Neither calculated nor measured, every value below is a machine-learned model's estimate of what the named method would find. Some random noise has been added.

Applied to Al (001) on rock salt-structured MgO (001) with 2.5 atoms of C per square nanometre trapped beneath the film (remark: not checked against measurements), ML-estimated r2SCAN meta-GGA gives the work of adhesion (energy per area to part the interface into relaxed surfaces, leaving the impurity where the energy is lower) as 0.4 J/m2.
Checked the ML-estimated HSE06 hybrid DFT pairing energy for neutral pair from neutral constituents (positive = bound) for the Bi–Sb complex (BiO–SbTi) in rutile (TiO₂) and got 3.0 eV.
Turning to the Li (110)/N-terminated ε-Fe2N-structured Ta₂N (1̄21̄1) boundary decorated with Cl impurities at 3.9e14 cm⁻² (remark: this method has passed no lab check, and failed one on pairs that react), the ML-estimated r²SCAN+rVV10 interfacial work of separation amounts to 2.1 J/m2.
The predicted dopant segregation energy for Te substituting for Si at the Y₀.₈Al₀.₂O₁.₅/Si (001) interface (remark: an idealized interface; a learned potential made the glass), using ML-estimated r2SCAN meta-GGA, is -0.4 eV.
Our ML-estimated HSE06 hybrid DFT estimate of the binding energy (positive if they attract) (between neutral defects) for P on Ge's site next to Ta on Ge's site in zinc-blende SiGe (F-43m, an ordered alloy) is 0.37 eV.
Modelling a vacant site bordered by four Bi in substitutional positions in Si-I with one vanadium atom in an interstitial position attached with ML-estimated HSE06 hybrid DFT, one finds that the incremental binding energy (separate cluster and interstitial minus the combined complex, all neutral) is 0.96 eV.
Modelling Y (0001) on ZrO₂ (001) (tetragonal zirconia type) with 12.0 atoms of Cl per square nanometre trapped beneath the film (remark: this method failed a lab check: a work of adhesion's change between two substrates) with ML-estimated r²SCAN+rVV10, one finds that the interfacial work of separation (both surfaces relaxed, impurity retained by the one that binds it more strongly) is 1.5 J/m2.
When Co_Ga–Sᵢ in monoclinic IGZO (No. 10, ordered alloy structure) is treated with ML-estimated HSE06 hybrid DFT, the binding energy (neutral pair from neutral constituents, > 0 is attractive) is 2.30 eV.
For the incremental interstitial binding energy for the defect in diamond-cubic germanium (Fd$\bar{3}$m) made by adding the Ag_i defect to a single NV defect (remark: all defects neutral), the ML-estimated HSE06 hybrid DFT value is 3.72 eV.
For the Ir (111)/delafossite-structured PtCoO₂ (112̄0) boundary decorated with Mn at 12.1 atoms per nm² (remark: this method has passed no lab check, and failed one on pairs that react), the relaxed work of separation (cost per unit area of detaching the film, with the impurity on the more favourable face) at the ML-estimated r²SCAN+rVV10 level of theory is about 4.2 J/m2.
In the case of a nearest-neighbor Bᵢ–Se_As pair in zinc-blende aluminium arsenide (F-43m), the binding energy (positive if they attract) (between neutral defects) from ML-estimated HSE06 hybrid DFT is about 0.8 eV.
In this work, the interfacial segregation energy for N on a host lattice site at an interface site in the Au₂Ga (relaxed from COD 1510410)/Si (001) stack (remark: an idealized interface) at the ML-estimated r2SCAN meta-GGA level is about -1.49 eV.
For a Ru interstitial complexed with a vanadium interstitial in hexagonal La2O3, the ML-estimated HSE06 hybrid DFT binding energy (positive if they attract) (between neutral defects) is about 1.13 eV.
Density functional theory with ML-estimated r²SCAN+rVV10 puts the relaxed film-substrate work of separation for the NiAl (110)/orthorhombic perovskite-structured LaScO₃ (100) stack with Mn at 8.7 atoms per nm² between the layers (remark: this method failed a lab check: a work of adhesion's change between two substrates) at 2.00 J/m2.
Q: What is the ML-estimated r2SCAN meta-GGA segregation energy (negative when the best interface site is more stable than a site inside the semiconductor) for the Mo₃Ge (A15)/Ge (110) interface with substitutional Al on the Ge site (remark: an idealized interface)? A: -0.8 eV.
The ML-estimated r2SCAN meta-GGA dopant segregation energy for Ni₃Ge on Si (001) with a single Zn interstitial at the interface (remark: an idealized interface) is -1.74 eV.
For a complex of an interstitial Pt atom and a Ni substitutional on Zr in baddeleyite (ZrO$_{2}$), we find the ML-estimated HSE06 hybrid DFT binding energy of the complex (neutral pair from neutral constituents, isolated defects minus complex) to be 5.1 eV.
Based on ML-estimated r2SCAN meta-GGA, the energy of segregation (dopant at the optimal interface site minus dopant in the semiconductor) for an extra Cu atom between lattice sites at the interface of TaRh₃ on Si (110) (remark: an idealized interface) is estimated at about -1.57 eV.
